Estimates, from a fitted model

For each compound: ML-estimated cell parameter c [Å]; ML-estimated ΔH_f [eV/atom]; ML-estimated volume modulus [GPa]; ML-estimated heat conductivity [W/m·K]; ML-estimated melting point [K]
SrYbAs (P6₃mc) 9.0 -1.08 39.5 1.56 1600
Zr₀.₃₄₀₈Ti₀.₅₁₁₂Nb₀.₂₃₂Al₀.₉₁₆ (P4/mmm) 6.9 -0.45 112 20.9 1800
NiP₂H₆Br₂ (P4/mnc) 8.4 -0.31 17.0 1.58 470
Li0.94K0.06AlF4 (I-4c2) 9.0 -3.72 67 4.83 940
Tb₃Al₂SiNi₃ (P6̄2m) 4.34 -0.68 95 11.7 1500
Cs₂LiO₆P₃ (P4₂/m) 7.2 -2.29 24.7 1.56 880
EuZnAgAs₂ (P3̄m1) 8.8 -0.69 56 1.70 1300
EuGa₄Ni₂ (I4/mmm) 6.3 -0.53 92 20.0 1200
Sb₀.₀₉₉Bi₀.₈₉₁Pb₀.₀₂S (P3̄m1) 22.8 -0.33 41.1 0.56 940
ZrBr2.8126Cl0.0574 (P63/mcm) 8.6 -1.62 16.8 1.64 840
CeRh₈CuGe₄ (I4/mcm) 7.0 -0.64 179 6.4 1600
Mn0.3Co2.7TeO6 (R-3) 12.9 -1.41 168 4.26 1600
Tl₂HfGe₃O₉ (P3̄c1) 10.2 -2.06 72 1.52 1400
KBi₃F₁₀ (P6₃mc) 8.8 -2.51 45.6 0.79 890
Na6Mo2ClO7F3 (P3m1) 6.8 -2.34 38.2 1.75 960
Al₃Si₄Ni₂₉B₁₀ (P4/nmm) 6.1 -0.42 211 15.2 1500
CsNdI₄ (R3c) 15.0 -1.70 11.5 0.410 920
In₅NiTe₈ (P4̄2c) 11.5 -0.39 29.0 1.12 980
CdH₅C₃RbCu₄ (R3̄) 10.8 0.05 34.9 2.29 740
Ce2MgAu2 (P4/mbm) 4.10 -0.67 63 8.7 1300
Mo₂O (P6₃/mmc) 7.6 -0.75 267 19.3 1900
Sr₃In₂O₅F₂ (I4/mmm) 20.7 -2.86 104 2.47 1800
AgHg₂InSe₄ (I4̄2m) 11.4 -0.34 47.7 0.92 1100
Cu₄Bi₃Br₁₃O₃₆ (R3c) 12.2 -0.27 24.8 1.27 580
rhombohedral SmOF 17.2 -4.18 132 5.2 2400
Cd4MnS5 (P3m1) 8.7 -0.81 59 4.48 1500
Sr₃PrRu₂O₉ (P6₃/mmc) 14.4 -2.49 130 1.76 1900
Y₃Sn₂Bi₃Au (P6̄2m) 6.1 -0.72 69 8.2 1300
ZrCo₂Ge₂ (I4/mmm) 10.2 -0.57 158 29.9 1700
ErAl₃H₆P₂O₁₄ (R3̄m) 13.8 -2.50 92 2.84 1200
Y₀.₇₅Sm₀.₂₅ (R3̄m) 17.7 -0.05 40.2 9.2 1500
Rb₀.₀₈Cs₀.₉₂GdTeSe (R3̄m) 29.9 -1.78 31.5 1.03 1600